Compound & Functional & Remark & Result \\
\hline
film of B6As(10-11) on SnO2(110) & ML-r2SCAN+rVV10 with HSE06 band edges & - & ΔEv (film relative to the substrate) 1.72 eV \\
graphite-type C(0001) with a Pb(001) overlayer & ML-r2SCAN+rVV10 & this method failed a lab check & interface separation energy 0.34 J/m² \\